The ML-estimated thermal conductivity of As2CO3 is of order 0.0479 W/(cm K).